Values estimated by a neural network for possibly hypothetical materials (not simulated directly):

SnAg3P7 (space group P2_1/m, #11), silver diffusion via vacancies, ion charge: 2, path: the easiest by ML-r2SCAN+rVV10 on a learned potential's paths => migration barrier Em 0.89 eV
bismuth(III) sulfide (space group R-3m, #166), bismuth diffusion via vacancies, ion charge: 3, path: the easiest by ML-r2SCAN+rVV10 on a learned potential's paths => migration barrier Em 1.22 eV
MoV2TiO10 (space group Pmn2_1, #31), vanadium diffusion via vacancies, ion charge: 3, path: the easiest by ML-r2SCAN on a learned potential's paths => migration barrier Em 2.04 eV
InCu3 (space group Pmmn, #59), copper diffusion via vacancies, path: the easiest by ML-r2SCAN on a learned potential's paths => migration barrier Em 0.62 eV
GaMgAgSe3 (space group Cm, #8), silver interstitial migration, ion charge: 1, path: the easiest by ML-HSE06 on a learned potential's paths => migration barrier Em 0.11 eV
NiO (space group Fm-3m), Ni migration by the vacancy mechanism, charge: 2, path: the easiest by ML-r2SCAN on a learned potential's paths => migration barrier Em 1.96 eV
AlInP2 (space group P-4m2, #115), aluminum interstitial migration, ion charge: 3, path: the easiest by ML-HSE06 on a learned potential's paths => migration barrier Em 1.63 eV
Ba4OBr6 (space group P6_3mc, #186), barium interstitial migration, ion charge: 2, path: the easiest by ML-r2SCAN+rVV10 on a learned potential's paths => migration barrier Em 0.97 eV
NbGa3Ca3Ge2O14 (space group P321, #150), calcium interstitial migration, ion charge: 2, path: the easiest by ML-HSE06 on a learned potential's paths => migration barrier Em 0.37 eV
BaSrW2O8 (space group I41/a), Sr migration by the interstitial mechanism, charge: 2, path: the easiest by ML-r2SCAN on a learned potential's paths => migration barrier Em 0.48 eV
Nb2Sr4O9 (space group P-1, #2), niobium diffusion via vacancies, ion charge: 3, path: the easiest by ML-r2SCAN on a learned potential's paths => migration barrier Em 2.49 eV
BaAl2Ge2 (space group P-3m1), Al migration by the interstitial mechanism, path: the easiest by ML-r2SCAN on a learned potential's paths => migration barrier Em 0.85 eV
CdKNaBr4 (space group Imma, #74), potassium diffusion via vacancies, ion charge: 1, path: the easiest by ML-HSE06 on a learned potential's paths => migration barrier Em 0.32 eV
AuGeNbO5 (space group P21), O migration by the vacancy mechanism, charge: -2, path: the easiest by ML-r2SCAN on a learned potential's paths => migration barrier Em 0.80 eV
HfGeO4 (space group I-4m2), Hf migration by the interstitial mechanism, charge: 4, path: the easiest by ML-HSE06 on a learned potential's paths => migration barrier Em 2.22 eV
MnSc2B2 (space group P4/mbm, #127), boron diffusion via vacancies, path: the easiest by ML-r2SCAN on a learned potential's paths => migration barrier Em 2.37 eV
InTiO3 (space group Immm), Ti migration by the vacancy mechanism, charge: 2, path: the easiest by ML-HSE06 on a learned potential's paths => migration barrier Em 2.32 eV
Ga4BaO7 (space group C2/c, #15), barium diffusion via vacancies, ion charge: 2, path: the easiest by ML-r2SCAN on a learned potential's paths => migration barrier Em 3.02 eV
Os2Tb (space group P6_3/mmc, #194), osmium interstitial migration, path: the easiest by ML-r2SCAN on a learned potential's paths => migration barrier Em 0.84 eV
CaSe (space group Fm-3m), Ca migration by the vacancy mechanism, charge: 2, path: the easiest by ML-r2SCAN+rVV10 on a learned potential's paths => migration barrier Em 1.81 eV
La2Hf2O7 (space group Fd-3m, #227), lanthanum diffusion via vacancies, ion charge: 3, path: the easiest by ML-HSE06 on a learned potential's paths => migration barrier Em 2.83 eV
AgSbSiO5 (space group Pnna, #52), oxygen diffusion via vacancies, ion charge: -2, path: the easiest by ML-r2SCAN on a learned potential's paths => migration barrier Em 0.91 eV
AlAcS3 (space group P4/mcc, #124), sulfur diffusion via vacancies, ion charge: -2, path: the easiest by ML-HSE06 on a learned potential's paths => migration barrier Em 0.91 eV
SrAl2O4 (space group P21), Sr migration by the interstitial mechanism, charge: 2, path: the easiest by ML-HSE06 on a learned potential's paths => migration barrier Em 1.24 eV
CaLiP (space group P-6m2, #187), lithium diffusion via vacancies, ion charge: 3, path: the easiest by ML-r2SCAN+rVV10 on a learned potential's paths => migration barrier Em 0.84 eV
Gd5O10Se2I3 (space group C2/m, #12), iodine interstitial migration, ion charge: -1, path: the easiest by ML-r2SCAN on a learned potential's paths => migration barrier Em 0.61 eV
MoSc6O12 (space group R-3, #148), oxygen diffusion via vacancies, ion charge: -2, path: the easiest by ML-HSE06 on a learned potential's paths => migration barrier Em 0.94 eV
BeHgO2 (space group Pmc2_1, #26), beryllium diffusion via vacancies, ion charge: 2, path: the easiest by ML-r2SCAN on a learned potential's paths => migration barrier Em 1.66 eV
MgAgAsS3 (space group P2_13, #198), magnesium diffusion via vacancies, ion charge: 2, path: the easiest by ML-r2SCAN+rVV10 on a learned potential's paths => migration barrier Em 0.83 eV
Al2ZnPt3 (space group P4/mmm, #123), platinum interstitial migration, path: the easiest by ML-r2SCAN on a learned potential's paths => migration barrier Em 0.43 eV
Zr3SiO8 (space group I-42m, #121), zirconium interstitial migration, ion charge: 2, path: the easiest by ML-r2SCAN on a learned potential's paths => migration barrier Em 1.95 eV
CaBa2Ge2 (space group Pnma, #62), calcium diffusion via vacancies, ion charge: 2, path: the easiest by ML-r2SCAN on a learned potential's paths => migration barrier Em 0.83 eV